* monoclinic Ca5Au2Sb5 (C2/m, no. 12): ML-r2SCAN+rVV10 reflectance (dip in reflectance) 40.5 %
* tetragonal Sc3RuCu2Ga3 (I-4m2, no. 119): ML-r2SCAN reflectance (dip in reflectance) 44.1 %
* trigonal ScPt2AgGa2 (P-3m1, no. 164): ML-r2SCAN reflectance (dip in reflectance) 41.1 %
* tetragonal Hf2Mo (I4/mmm, no. 139): ML-r2SCAN reflectance (dip in reflectance) 44.0 %
* rhombohedral MgScZn2In3Te8 (R-3, no. 148): ML-r2SCAN reflectance (dip in reflectance) 31.7 %
* tetragonal LaPtBN (P4/nmm, no. 129): ML-r2SCAN reflectance (dip in reflectance) 21.2 %
* orthorhombic Au6Zn5Ga (Cmmm, no. 65): ML-r2SCAN reflectance (dip in reflectance) 67.3 %
* orthorhombic Sc2TaNiIr2Zn3 (Amm2, no. 38): ML-r2SCAN reflectance (dip in reflectance) 50.6 %
* monoclinic Ba6Mg3AlZn3In (Cm, no. 8): ML-r2SCAN reflectance (dip in reflectance) 47.6 %
* orthorhombic La2CuIr (Cmcm, no. 63): ML-r2SCAN reflectance (dip in reflectance) 45.3 %
* V2Tc2Si (I4/mmm): ML-r2SCAN reflectance (dip in reflectance) 56.2 %
* tetragonal Mg3Zn3Co8As8 (P-42m, no. 111): ML-r2SCAN reflectance (dip in reflectance) 36.2 %